Surrogate-model predictions for known or invented materials (not first-principles results).

With ML-r2SCAN, we obtain for Ni$_{5}$Al$_{2}$Ba (C2/m) an incompressibility of 78 GPa.
With ML-r2SCAN and r2SCAN+rVV10, we obtain for AgNa$_{2}$Cs$_{3}$Se$_{3}$ (P4/nmm) a static ε$_{r}$ of 8.4.
With ML-r2SCAN+U, we obtain for Dy2AlVO6 (P21/c) a modulus of elasticity in shear of 105 GPa.
With ML-HSE06, we obtain for AgCaSF (Pccm) a predicted band-gap energy of 2.71 eV.
With ML-r2SCAN, we obtain for a-Fe$_{0.57}$Sc$_{0.22}$B$_{0.21}$ (remark: a learned potential made the glass) a mass per unit volume of 5.70 g/cm³.
With ML-r2SCAN+rVV10, we obtain for CdCsAsS$_{3}$ (C2/c) a modulus of elasticity in shear of 9.7 GPa.
Calculations on Fm-3m MgO(100) on P3121 BaZnO2(0001) with ML-r2SCAN+rVV10 (remark: this method failed a lab check) yield a work per unit area to separate the interface into two free surfaces of 1.04 J/m2.
Calculations on FeSrO$_{2}$Cl (C2/m) with ML-r2SCAN+U and HSE06 yield a static ε$_{r}$ of 9.9.